formula & space group & theory & hole effective mass [mₑ] \\
\hline
Cs4SrSeBr10 & Pbam & ML-r2SCAN+rVV10 & 4 \\
MnGeF6 & Pc & ML-r2SCAN+U & 16 \\